Rough figures, taken from calculations and perturbed at random

| Formula | Symmetry | Case | Method | Remark | Result |
|---|---|---|---|---|---|
| wurtzite ZnO | P63mc | Cl on O's site next to a vacancy of O | approximate HSE06 | - | binding energy (positive if bound) for neutral defects 0.39 eV |
| monoclinic HfO2 | P21/c | Y on Hf's site next to Y on Hf's site | approximate HSE06 | the host may rearrange around Y_Hf–Y_Hf(+1); the host may rearrange around Y_Hf(+1) | binding energy (positive if bound) for Y_Hf⁰ + Y_Hf⁺ ⇌ (Y_Hf-Y_Hf)⁺ 0.57 eV |